La3TaO7 (space group C2221) by ML-HSE06 hybrid DFT -> predicted bandgap 5.14 eV
Cs4Na2ScGaF12 (space group R-3m, no. 166) by ML-HSE06 hybrid DFT -> predicted bandgap 8.80 eV